Estimates, from a fitted model

# ML-estimated formation enthalpy [eV atom⁻¹]
Mo0.88V0.12 is -0.07
CrH<sub>3</sub>O<sub>3</sub> (P2<sub>1</sub>/c, monoclinic) is -1.51
Ni<sub>2</sub>Sb is -0.23
NaReSe<sub>4</sub> is -0.48
HoAl7Fe3O15 is -3.07
MgAl2Ag is -0.11
RuPO<sub>4</sub> is -1.83
FeHBrO is -1.09